# Estimates from a network trained on simulations for possibly hypothetical materials (not simulated directly)

With ML-HSEsol, we obtain for LaInOSe2 [Aem2] an E_f of -1.98 eV atom⁻¹.
With ML-PBE0, we obtain for Zn₄Sn₃VW₁₆O₄₈ [P1] an E_f of -1.93 eV atom⁻¹.
With ML-r2SCAN+rVV10, we obtain for BaAg2SnTeS3 [P1] an E_f of -0.84 eV atom⁻¹.
Calculations on tetragonal ZnV₂O₄ with ML-r2SCAN+U yield an E_f of -2.34 eV atom⁻¹.
Calculations on Pd₃Ge₄ [C2/m] with ML-DFT-r2SCAN yield an E_f of -0.25 eV atom⁻¹.
Calculations on Ti₅Ru₂ [C2/c] with ML-DFT-r2SCAN yield an E_f of -0.42 eV atom⁻¹.
With ML-DFT-r2SCAN, we obtain for BiSrO₄I [C2/m] an E_f of -1.48 eV atom⁻¹.
Calculations on Cs3LaO3 [Cmcm] with ML-r2SCAN+U+rVV10 yield an E_f of -2.08 eV atom⁻¹.